Compound	Symmetry	Method	Estimated band gap [eV]
HgTeSO5	Pbcn	ML-HSE	4.29